Estimates from a network trained on simulations for materials that may not exist:

ML-r2SCAN run on amorphous Si93Zr7 oxynitride with 11% N (remark: a learned potential made the glass) finished: ε(0) = 4.77
ML-r2SCAN run on amorphous Si62B38 oxynitride with 5% N (remark: a learned potential made the glass) finished: ε(0) = 3.75
ML-r2SCAN run on amorphous Sn77Ge16Ga7 oxide (remark: a learned potential made the glass) finished: ε(0) = 13.7
ML-r2SCAN run on Sn0.05Se0.84S0.11 glass (remark: a learned potential made the glass) finished: ε(0) = 8.4
ML-r2SCAN run on Zn0.53Ge0.3Ti0.17O1.47 glass (remark: a learned potential made the glass) finished: ε(0) = 13.2
ML-r2SCAN run on Sn0.55Al0.27B0.18O1.775 glass (remark: a learned potential made the glass) finished: ε(0) = 11.6
ML-r2SCAN run on amorphous As51Sb25Se24 (remark: a learned potential made the glass) finished: ε(0) = 23.0
ML-r2SCAN run on Hf0.45Zr0.21Ta0.2Ti0.14O2.1 glass (remark: a learned potential made the glass) finished: ε(0) = 21.0
ML-r2SCAN run on amorphous P27Ta73 (remark: a learned potential made the glass) finished: ε(0) = 19.1
ML-r2SCAN run on amorphous Ge14Sb4Se69Hf13 (remark: a learned potential made the glass) finished: ε(0) = 11.6
ML-r2SCAN run on Si–C glass (51 at.% Si and 49 at.% C, 2.617 g/cm3) (remark: a learned potential made the glass) finished: ε(0) = 12.5
ML-r2SCAN run on Sn0.52Ga0.36Zn0.12O1.7 glass (remark: a learned potential made the glass) finished: ε(0) = 13.7
ML-r2SCAN run on Al0.42Y0.3P0.28O1.78 glass (remark: a learned potential made the glass) finished: ε(0) = 9.2
ML-r2SCAN run on amorphous Si52Ba35Zr13 oxynitride with 56% N (remark: a learned potential made the glass) finished: ε(0) = 13.4
ML-r2SCAN run on Sn0.7Zn0.3O1.7 glass (remark: a learned potential made the glass) finished: ε(0) = 14.7
ML-r2SCAN run on amorphous Si62B26Ca12 oxynitride with 44% N (remark: a learned potential made the glass) finished: ε(0) = 6.65
ML-r2SCAN run on Si0.43La0.34Al0.23O1.715 glass (remark: a learned potential made the glass) finished: ε(0) = 11.5
ML-r2SCAN run on amorphous Ge56Se44 (remark: a learned potential made the glass) finished: ε(0) = 21.5
ML-r2SCAN run on zirconium lanthanum oxynitride glass (La/(Zr+La) = 0.1, N/(N+O) = 0.42) (remark: a learned potential made the glass) finished: ε(0) = 28.7
ML-r2SCAN run on Si0.47Ca0.43P0.07Ge0.03O1.605 glass (remark: a learned potential made the glass) finished: ε(0) = 7.9
ML-r2SCAN run on amorphous In63Mg29Sn8 oxide (remark: a learned potential made the glass) finished: ε(0) = 14.6
ML-r2SCAN run on hafnium zirconium boron oxynitride glass (Zr/(Hf+Zr+B) = 0.31, B/(Hf+Zr+B) = 0.1, N/(N+O) = 0.28) (remark: a learned potential made the glass) finished: ε(0) = 22.8
ML-r2SCAN run on Nb0.18Si0.19Te0.63 glass (remark: a learned potential made the glass) finished: ε(0) = 15.8
ML-r2SCAN run on Mg0.96O0.04 glass (2.232 g/cm3) (remark: a learned potential made the glass) finished: ε(0) = 14.0